These calculated values have been blurred a little, so none is exact.

Based on approximate r2SCAN+rVV10 with HSE06 band edges, the barrier height for electrons going from the bottom layer to the top layer for the HfSSe/WSi$_{2}$N$_{4}$ vdW heterojunction is estimated at about -1.64 eV.
Density functional theory with approximate r2SCAN+rVV10 with HSE06 band edges puts the barrier height for electrons going from the bottom layer to the top layer for the BiBrTe/titanium nitride bromide vdW heterojunction at about 0.39 eV.
What does approximate r2SCAN+rVV10 with HSE06 band edges give for the barrier height for electrons going from the bottom layer to the top layer of the SiH/WSTe vdW heterojunction? 0.28 eV.
Using approximate r2SCAN+rVV10 with HSE06 band edges, we find that the barrier height for electrons going from the bottom layer to the top layer for GaGeTe on SnSe2 (remark: unreliable, as it has next to no gap) is about 1.10 eV.
Note that the approximate r2SCAN+rVV10 with HSE06 band edges barrier height for electrons going from the bottom layer to the top layer for the BiBrTe/tin disulfide vdW heterojunction is about 0.02 eV.
For a system consisting of the Mo$_{x}$W$_{1-x}$Te$_{2}$ (x = 0.25)/HfSSe vdW heterojunction (remark: unreliable, as it has next to no gap), the approximate r2SCAN+rVV10 with HSE06 band edges barrier height for electrons going from the bottom layer to the top layer is about 0.84 eV.
